V4BeC2 in Cmcm, #63 by ML-r²SCAN => estimated band gap 0.00 eV